A fitted model's guesses for possibly hypothetical materials (not calculations)

Sb2S3 (P63mc), (10-10) surface; ML-r2SCAN+D4; surface energy σ: 0.2 J/m2
intermetallic Ho3Lu3HfAl2 (11-24) (P63/mmc); ML-r2SCAN; surface energy σ: 1.3 J/m2
Zr5C4Fe (111) (Pmma); ML-r2SCAN; surface energy σ: 2.1 J/m2
strontium digermanide (10-11) (P6/mmm); ML-r2SCAN; surface energy σ: 0.4 J/m2
scandium titanium oxide Sc2Ti6O (P-3m1), (0001)-oriented surface; ML-r2SCAN; surface energy σ: 1.7 J/m2
strontium silver nitride SrAg2N2 (P4/nmm), (001)-oriented surface; ML-r2SCAN+rVV10; surface energy σ: 0.8 J/m2
Ba2InPb (Amm2), (001) surface; ML-r2SCAN+rVV10; surface energy σ: 0.4 J/m2
SrLaAsS (Pmm2), (110) surface; ML-r2SCAN+rVV10; surface energy σ: 0.9 J/m2